Estimated by a model fitted to DFT

crystal & functional & remark & result \\
\hline
TiSi$_2$ (010) (C49 type)/Ru (0001) interface & surrogate r²SCAN+rVV10 & this method has passed no lab check, and failed one on pairs that react & interfacial cleavage energy 4.76 J/m² \\
film of Hf (0001) [P6$_3$/mmc] on MgAg (100) [Pm-3m] & surrogate r²SCAN+rVV10 & - & work of separation (WoS) 2.74 J/m² \\
film of InTe (100) [Fm-3m] on NbSe$_2$ (0001) [P6$_3$/mmc] & surrogate r²SCAN+rVV10 & - & work of separation (WoS) 0.5 J/m² \\
film of Pd$_2$B (010) [Pnnm] on PdHg (101) [P4/mmm] & surrogate r²SCAN+rVV10 & - & work of separation (WoS) 2.7 J/m² \\
film of BaZrO$_3$ (100) [Pm-3m] on KAuO$_2$ (010) [Pmmm] & surrogate r²SCAN+rVV10 & - & work of separation (WoS) 0.54 J/m² \\
film of LuN (100) [Fm-3m] on NdAlO$_3$ (01-12) [R-3c] & surrogate r²SCAN+rVV10 & - & work of separation (WoS) 1.06 J/m² \\
M′-fergusonite-type YTaO$_4$ (010)/Ca (001) interface & surrogate r²SCAN+rVV10 & this method failed a lab check: a work of adhesion's change between two substrates & interfacial cleavage energy 1.05 J/m² \\
B-terminated aluminium diboride-type YB$_2$ (0001)/Fe (110) interface & surrogate r²SCAN+rVV10 & this method has passed no lab check, and failed one on pairs that react & interfacial cleavage energy 5.71 J/m² \\
film of CrO$_2$ (100) [P4$_2$/mnm] on Ca (111) [Fm-3m] & surrogate r²SCAN+rVV10 & - & work of separation (WoS) 3.67 J/m² \\
film of Nb$_2$AlC (0001) [P6$_3$/mmc] on PtTe (0001) [R-3m] & surrogate r²SCAN+rVV10 & - & work of separation (WoS) 2.76 J/m² \\
film of Zr (10-10) [P6$_3$/mmc] on IrO$_2$ (101) [P4$_2$/mnm] & surrogate r²SCAN+rVV10 & - & work of separation (WoS) 6.51 J/m² \\
film of Pb (100) [Fm-3m] on K$_2$PtS$_2$ (001) [Immm] & surrogate r²SCAN+rVV10 & this method failed a lab check: work of separation & work of separation (WoS) 0.42 J/m² \\